Machine-learning estimates for materials that may not exist

When RaCa2Ag12Te3O6 (P21, #4) is calculated with ML-r2SCAN+rVV10 (remark: without LO-TO splitting), the highest Γ-point phonon frequency is 503 1/cm.
We ran ML-r2SCAN+U on Li4CrPaO6 (C2) (remark: without LO-TO splitting) and found that its highest Γ-point phonon frequency is 667 1/cm.
When strontium diphosphate (Sr2P2O7) (P21/c, #14) is calculated with ML-DFT (r2SCAN) (remark: without LO-TO splitting), the highest Γ-point phonon frequency is 1205 1/cm.
We ran ML-r2SCAN+rVV10 on Cs4SnTe4 (P-43m, #215) (remark: without LO-TO splitting) and found that its highest Γ-point phonon frequency is 173 1/cm.
When Cu2Zn3S4 (P41212, #92) is calculated with ML-r2SCAN+rVV10 (remark: without LO-TO splitting), the highest Γ-point phonon frequency is 372 1/cm.
When Mo4Ni2Ir (Fd-3m, #227) is calculated with ML-DFT (r2SCAN) (remark: without LO-TO splitting), the highest Γ-point phonon frequency is 301 1/cm.
When NaPd(BF4)F2 (P1) is calculated with ML-DFT (r2SCAN) (remark: without LO-TO splitting), the highest Γ-point phonon frequency is 1119 1/cm.
We ran ML-DFT (r2SCAN) on EuTa2O6 (P4/mmm, #123) (remark: without LO-TO splitting) and found that its highest Γ-point phonon frequency is 870 1/cm.
We ran ML-DFT (r2SCAN) on Mg2YTaO6 (P21/c, #14) (remark: without LO-TO splitting) and found that its highest Γ-point phonon frequency is 799 1/cm.
We ran ML-HSEsol on TiV2O6 (Amm2, #38) (remark: without LO-TO splitting) and found that its highest Γ-point phonon frequency is 844 1/cm.
We ran ML-r2SCAN+U on La2FeV3O12 (Pc, #7) (remark: without LO-TO splitting) and found that its highest Γ-point phonon frequency is 931 1/cm.
When Y3ScO6 (Ia-3, #206) is calculated with ML-r2SCAN+U (remark: without LO-TO splitting), the highest Γ-point phonon frequency is 608 1/cm.